# Surrogate-model predictions for materials that may not exist (not simulated directly)

When the Y3AlSb4 (001) surface (Pnma, #62) is calculated with ML-DFT-r2SCAN, the specific surface energy is 0.63 J/m2. We ran ML-DFT-r2SCAN on the Sc6HfZr5 (20-1) surface (C2/m, #12) and found that its specific surface energy is 1.46 J/m2. When the La3GaGe (101) surface (Pmmn, #59) is calculated with ML-DFT-r2SCAN, the specific surface energy is 0.84 J/m2. When the La2Rh12Si7 (20-21) surface (P-6, #174) is calculated with ML-DFT-r2SCAN, the specific surface energy is 1.86 J/m2. We ran ML-DFT-r2SCAN on the (115) surface of Ba2Ti2AgAu10 (Ama2) and found that its specific surface energy is 0.89 J/m2. When the Tb3AlS6 (221) surface (Cmc21, #36) is calculated with ML-r2SCAN+rVV10, the specific surface energy is 0.81 J/m2. When the Fe(SCO)2 (11-1) surface (C2/m, #12) is calculated with ML-DFT-r2SCAN, the specific surface energy is 0.07 J/m2. We ran ML-DFT-r2SCAN on the Mg4Zn3Ga4 (001) surface (P2/m, #10) and found that its specific surface energy is 0.69 J/m2. When the Be13Sn2 (023) surface (P-1, #2) is calculated with ML-DFT-r2SCAN, the specific surface energy is 0.96 J/m2. When the Hf2Zn17 (02-21) surface (R-3m, #166) is calculated with ML-r2SCAN+rVV10, the specific surface energy is 1.54 J/m2. When the La2CuScS5 (100) surface (Pnma, #62) is calculated with ML-DFT-r2SCAN, the specific surface energy is 0.75 J/m2. We ran ML-DFT-r2SCAN on the LaPd8P2 (201) surface (C2/m, #12) and found that its specific surface energy is 1.32 J/m2. When the Mn7Ni4Al5 (110) surface (P-43m, #215) is calculated with ML-DFT-r2SCAN, the specific surface energy is 1.72 J/m2. We ran ML-DFT-r2SCAN on the (010) surface of Cd2Cu4Ge3 (Cmce) and found that its specific surface energy is 0.76 J/m2. When the (031) surface of Ca3RhCu (Pmmn) is calculated with ML-DFT-r2SCAN, the specific surface energy is 0.66 J/m2. We ran ML-DFT-r2SCAN on the Li2HgSiTe2S2 (100) surface (C2, #5) and found that its specific surface energy is 0.28 J/m2. When the (100) surface of Pb2CdS3 (P21/m) is calculated with ML-r2SCAN+rVV10, the specific surface energy is 0.40 J/m2. When the Na2SnTe3 (001) surface (Cc, #9) is calculated with ML-r2SCAN+rVV10, the specific surface energy is 0.28 J/m2. When the (111) surface of Na4Sr3Mo2N6 (C2/m) is calculated with ML-r2SCAN+rVV10, the specific surface energy is 0.61 J/m2. When the Ba6U2AgBi2S9 (0001) surface (R-3m, #166) is calculated with ML-DFT-r2SCAN, the specific surface energy is 0.38 J/m2. When the Mo2HgAs (10-12) surface (P-6m2, #187) is calculated with ML-DFT-PBEsol, the specific surface energy is 1.32 J/m2. When the Ra3Bi2O8 (11-20) surface (R-3m, #166) is calculated with ML-r2SCAN+rVV10, the specific surface energy is 0.60 J/m2. We ran ML-r2SCAN+rVV10 on the LiCuYGeSe4 (110) surface (I-4, #82) and found that its specific surface energy is 0.46 J/m2. We ran ML-DFT-r2SCAN on the (010) face of La14O20(SO4) (Cm, #8) and found that its specific surface energy is 0.99 J/m2. We ran ML-DFT-r2SCAN on the Sc2HfIr3 (100) surface (Cmmm, #65) and found that its specific surface energy is 1.84 J/m2. When the TmZrSb (211) surface (I4/mmm, #139) is calculated with ML-r2SCAN+rVV10, the specific surface energy is 1.52 J/m2. When the (110) surface of MnIr6Al (Fm-3m) is calculated with ML-DFT-r2SCAN, the specific surface energy is 2.67 J/m2. When the RbNaCoMnSe3 (032) surface (Pccn, #56) is calculated with ML-DFT-r2SCAN, the specific surface energy is 0.33 J/m2. When the BaBiSbO6 (0001) surface (P312, #149) is calculated with ML-DFT-r2SCAN, the specific surface energy is 0.79 J/m2. We ran ML-DFT-r2SCAN on the (101) surface of KBaAsO4 (Pnma) and found that its specific surface energy is 0.55 J/m2. When the CdCoPuO6 (0001) surface (P-31c, #163) is calculated with ML-r2SCAN+U, the specific surface energy is 0.71 J/m2. When the ZrTi4Co (111) surface (C2/m, #12) is calculated with ML-DFT-r2SCAN, the specific surface energy is 2.00 J/m2.